Values estimated by a neural network for possibly hypothetical materials (not simulated directly):

We ran ML-r2SCAN on Mn2ZrGe (Pcca) and found that its wavelength of the reflectance dip is 466 nm. When Cu3IrO5 (P2/m) is calculated with ML-r2SCAN, the wavelength of the reflectance dip is 550 nm. When TaMnCoRu (Pmmm) is calculated with ML-r2SCAN, the wavelength of the reflectance dip is 601 nm. When CsTi2Rh3 (P4/mmm) is calculated with ML-r2SCAN, the wavelength of the reflectance dip is 529 nm. When trigonal LaTm9BRhN7 (P-3m1) is calculated with ML-r2SCAN, the wavelength of the reflectance dip is 453 nm. When hexagonal PdSb3Al2 (P6_3/mmc) is calculated with ML-r2SCAN, the wavelength of the reflectance dip is 537 nm. We ran ML-r2SCAN on PrNiSnGe2 (I-4m2) and found that its wavelength of the reflectance dip is 455 nm. When cubic ZnPdCoZr (F-43m) is calculated with ML-r2SCAN, the wavelength of the reflectance dip is 536 nm. We ran ML-r2SCAN on tetragonal Pd9Mg2Rh (P4/mmm) and found that its wavelength of the reflectance dip is 448 nm. We ran ML-r2SCAN on monoclinic Ti6C5O (C2/m) and found that its wavelength of the reflectance dip is 691 nm. We ran ML-r2SCAN on ZrMoZn (R3m) and found that its wavelength of the reflectance dip is 539 nm. We ran ML-r2SCAN on rhombohedral Sc10Mg6GeN4 (R-3m) and found that its wavelength of the reflectance dip is 486 nm. When hexagonal Ru3LaB2 (P6/mmm) is calculated with ML-r2SCAN, the wavelength of the reflectance dip is 519 nm. We ran ML-r2SCAN on tetragonal Zn2Rh21B20 (I4/mmm) and found that its wavelength of the reflectance dip is 578 nm. When cubic Au4Sc3Li (Im-3m) is calculated with ML-r2SCAN, the wavelength of the reflectance dip is 478 nm. When cubic Au3Pt22In35La7 (Fm-3) is calculated with ML-r2SCAN, the wavelength of the reflectance dip is 530 nm. We ran ML-r2SCAN on rhombohedral NiBaAs2 (R-3m) and found that its wavelength of the reflectance dip is 451 nm. When tetragonal GaOsCa (P4/nmm) is calculated with ML-r2SCAN, the wavelength of the reflectance dip is 457 nm. When Hf8Al2Ge6Ir3Pt (I4/mmm) is calculated with ML-r2SCAN, the wavelength of the reflectance dip is 529 nm. When hexagonal Hg3Mg3Sc2 (P6_3/mcm) is calculated with ML-r2SCAN, the wavelength of the reflectance dip is 470 nm. When LaZrNbIr2 (Cm) is calculated with ML-r2SCAN, the wavelength of the reflectance dip is 441 nm. When monoclinic Zn3Pt2Sr2 (C2/m) is calculated with ML-r2SCAN, the wavelength of the reflectance dip is 421 nm. We ran ML-r2SCAN on rhombohedral ZnAg4Mg2Ca (R-3m) and found that its wavelength of the reflectance dip is 514 nm. When hexagonal Ti4N2SeAs (P-6m2) is calculated with ML-r2SCAN, the wavelength of the reflectance dip is 468 nm. When rhombohedral IrNi3La4 (R-3m) is calculated with ML-r2SCAN, the wavelength of the reflectance dip is 504 nm. When ZrCoPt (C2/m) is calculated with ML-r2SCAN, the wavelength of the reflectance dip is 516 nm. We ran ML-r2SCAN on W2Cu7 (C2/m) and found that its wavelength of the reflectance dip is 509 nm. When Sc2Pd3Zn (P-3m1) is calculated with ML-r2SCAN, the wavelength of the reflectance dip is 453 nm. We ran ML-r2SCAN on NbRuPtGa (I-4m2) and found that its wavelength of the reflectance dip is 606 nm. When tetragonal AuSn4 (I4/mmm) is calculated with ML-r2SCAN, the wavelength of the reflectance dip is 559 nm. We ran ML-r2SCAN on cubic TaRh2Zn (Fm-3m) and found that its wavelength of the reflectance dip is 584 nm. We ran ML-r2SCAN on tetragonal In5RhZr (P4/mmm) and found that its wavelength of the reflectance dip is 526 nm.